"TaFe12","ML-estimated elastic constant c44","83 GPa"